Compound, Symmetry, Case, Theory, Remark, Result
CsPt2Se3, P-3m1, Cl on Se's site, ML-r²SCAN with HSE06 band edges, further charges may be stable, acceptor level (0/−) above Ev 1.48 eV
BiHf2 (001) surface, I4/mmm, -, ML-RPBE, -, DFT (RPBE) adsorption energy for O* -1.04 eV
SrGaAlO3F2, C2/m, -, ML-r²SCAN, -, shear modulus of elasticity 56 GPa
BaAs2O6, P-31m, -, "ML-r²SCAN, averaged at 300 K, over all directions", -, average hole effective mass 4.2 m0
Al, P6_3/mmc, dilute Mn impurity, ML-r²SCAN, -, heat of solution with respect to the pure elemental solute -0.52 eV
La3CoSiS7, P63, -, ML-r²SCAN, -, shear modulus of elasticity 32.6 GPa
RaNa2SiTe4, I-42m, -, ML-HSE06+D3, -, predicted band gap Eg 1.60 eV
In3AsS6, Cmmm, -, ML-r²SCAN+rVV10, -, E_form -0.52 eV/atom
FrAgS, Pnma, -, ML-r²SCAN+rVV10, without LO-TO splitting, highest Γ-point phonon frequency 337 cm⁻¹
rock-salt CdO (100) with a fluorite-type HgF2 (111) overlayer, -, -, ML-r²SCAN+rVV10 with HSE06 band edges, -, valence band discontinuity ΔEv (positive if higher in HgF2) -1.53 eV
Pd6CuGa2, P42/mnm, -, ML-r²SCAN, -, predicted band gap Eg 0.00 eV
GaFe4Zr, P1, -, ML-r²SCAN, -, plasma energy 2.62 eV
PdGe2F12, P-1, -, ML-r²SCAN+rVV10 and HSE06, -, high-frequency dielectric constant 2.51
monolayer HfS2 on Rh(110), -, -, ML-r²SCAN+rVV10, -, unrelaxed work of separation W_sep 2.09 J/m²
Zn2MoSiN4, Pc, "(010) surface, from the bulk band edges", ML-HSE06, -, ionisation energy 4.70 eV
BaSi4O9, P-6c2, (0001) surface, ML-r²SCAN, -, ionisation energy 4.65 eV
F-43m ZnSe(100) on P63/mmc BN(0001), -, -, ML-r²SCAN+rVV10, this method failed a lab check, interfacial work of separation 0.33 J/m²
Y3ZnNi4Sr2, P-4m2, -, ML-r²SCAN, -, plasma energy 3.10 eV
crystalline Ni3Ru on amorphous HfO2, -, -, ML-r²SCAN, a learned potential made the glass, unrelaxed work of separation 1.57 J/m²
Na–AlGaN2 (000-1) interface, -, -, ML-r²SCAN with HSE06 band edges, this method failed a lab check, Schottky barrier to the conduction band 3.15 eV
interface between Nb (110) and monoclinic tungsten trioxide-type WO3 (−101), -, -, ML-r²SCAN+rVV10 with HSE06 band edges, -, Schottky barrier to the conduction band -0.11 eV
amorphous Al51Hf26Y23 oxynitride with 50% N, -, -, ML-r²SCAN+rVV10, a learned potential made the glass, density 5.67 g/cm^3
IrSrSi, P4/nmm, -, ML-r²SCAN, -, plasma energy 3.37 eV
Ta12Ge3Sb (312) surface, Fm-3, -, ML-r²SCAN, -, surface formation energy 2.21 J/m²
ZnZr5, Cmmm, -, ML-r²SCAN, -, incompressibility 94 GPa
"hcp Er (0001)/cubic BeS (111)A stack, lattice match 4", -, -, ML-r²SCAN+rVV10 with HSE06 band edges, this method failed a lab check; 4f levels left out, Schottky barrier to the conduction band 0.97 eV
Fe2O7S2, P4_2/ncm, -, ML-r²SCAN, -, clamped-ion permittivity ε∞ computed with the r2SCAN functional 3.79
Ru3VSc2, Ima2, -, ML-r²SCAN, -, plasma energy 4.16 eV
CdGeN2, I-42d, Er on Ge's site, ML-r²SCAN with HSE06 band edges, further charges may be stable; 4f levels left out, donor level (+/0) above Ev 0.35 eV
Ru3Re3GaNb4Mg, P-3m1, -, ML-r²SCAN, -, incompressibility 242 GPa
Zr2Rh–β-Ga2O3 (001) interface, -, -, ML-r²SCAN with HSE06 band edges, this method failed a lab check, Schottky barrier to the conduction band -0.06 eV
In2Sn3SF8, P-1, -, ML-r²SCAN+rVV10, -, effective mass of electrons 0.70 m0